monoclinic Mg3NiSi3 (space group C2/m); ML-r2SCAN; transverse wave speed c_T: 3.7 km s⁻¹
monoclinic AcMnN3 (space group P21/m); ML-r2SCAN; transverse wave speed c_T: 2.5 km s⁻¹
trigonal Ti5Sn3Sb (space group P-3); ML-r2SCAN; transverse wave speed c_T: 3.1 km s⁻¹
orthorhombic Ni2Pd6Co (space group Fmmm); ML-r2SCAN; transverse wave speed c_T: 2.5 km s⁻¹
monoclinic Ag3CeF6 (space group P21/c); ML-r2SCAN; transverse wave speed c_T: 1.20 km s⁻¹
tetragonal ordered MgS0.5Se0.5 (space group P4/mmm); ML-r2SCAN; transverse wave speed c_T: 3.9 km s⁻¹
Ca16Y7Al14Ga5Cu32 (space group Amm2); ML-r2SCAN; transverse wave speed c_T: 2.7 km s⁻¹
monoclinic Pt6Cs20I4N2O2Pb (space group P21/c); ML-r²SCAN+rVV10; transverse wave speed c_T: 1.2 km s⁻¹
triclinic La4Ho3MnInS13 (space group P-1); ML-r2SCAN; transverse wave speed c_T: 2.5 km s⁻¹
triclinic Nb4Zn2Ga7Mo (space group P-1); ML-r2SCAN; transverse wave speed c_T: 3.2 km s⁻¹
Tl5Ag4Te4 (space group I4/m); ML-r²SCAN+rVV10; transverse wave speed c_T: 1.14 km s⁻¹
tetragonal Ca3TeO4 (space group P42/m); ML-r²SCAN+U; transverse wave speed c_T: 3.2 km s⁻¹
hexagonal Lu5Cu3C (space group P63/mcm); ML-r2SCAN; transverse wave speed c_T: 1.9 km s⁻¹
tetragonal Hf2Cu3 (space group I4/mmm); ML-r2SCAN; transverse wave speed c_T: 2.1 km s⁻¹
La4GeAs2Se (space group P2/m); ML-r2SCAN; transverse wave speed c_T: 2.6 km s⁻¹
monoclinic ordered Sr3Sb0.5P1.5 (space group P21/m); ML-r²SCAN+rVV10; transverse wave speed c_T: 2.3 km s⁻¹
Sr2Pt2In3 (space group C2/m); ML-r2SCAN; transverse wave speed c_T: 1.9 km s⁻¹
rhombohedral Ba2Ti3Al2Ag3Ge6 (space group R3m); ML-r2SCAN; transverse wave speed c_T: 2.5 km s⁻¹
monoclinic NiIr2F8 (space group C2/m); ML-r²SCAN+U+rVV10; transverse wave speed c_T: 2.0 km s⁻¹
monoclinic KMnF4 (space group C2/c); ML-r²SCAN+U; transverse wave speed c_T: 2.5 km s⁻¹
tetragonal Ca3Y6Cu2AgTe6 (space group I4/mmm); ML-r²SCAN+rVV10; transverse wave speed c_T: 2.4 km s⁻¹
zinc-blende Sn0.5Ge0.5; ML-r²SCAN+rVV10; transverse wave speed c_T: 2.6 km s⁻¹
Y3Ru2IrMg3 (space group P-62m); ML-r2SCAN; transverse wave speed c_T: 2.3 km s⁻¹
monoclinic Hf4Zr3Ir2Ru3 (space group P2/c); ML-r2SCAN; transverse wave speed c_T: 2.4 km s⁻¹